# A fitted model's guesses for known or invented materials (not simulated directly)

Au(111) on top of BaF₂(111) (fluorite type)
functional: ML-r²SCAN+rVV10
remark: this method failed a lab check
work of separation: 0.44 J/m²

Cr₂AlC(0001) deposited on InOF(100)
functional: ML-r²SCAN+rVV10 with HSE06 band edges
remark: this method failed a lab check
electron barrier: -0.33 eV

melt-quenched amorphous Si₈Ge₅Te₈₇
functional: ML-r²SCAN+rVV10
remark: a learned potential made the glass
formation energy: 0.09 eV/atom

WSn₄Cu₉Sc₃S₁₇ in P3, at 300 K
functional: ML-r2SCAN meta-GGA
isotopically pure lattice thermal conductivity: 0.91 W/(m K)

SnO₂(100)/ScS(100) stack
functional: ML-r²SCAN+rVV10
remark: this method failed a lab check
work of separation: 2.46 J/m²

TaSc₇N₈ in P6/mmm, Ta–Sc antisite pair, charge: 0
functional: ML-r2SCAN meta-GGA
energy to exchange two nearby atoms: 0.08 eV

CoNiGe4 in R-3m
functional: ML-r2SCAN meta-GGA
phonon-limited resistivity at 300 K: 10.5 μΩ cm

MnNb2VSnO7 in P2/c
functional: ML-r²SCAN+U and HSE06
electronic permittivity: 6.45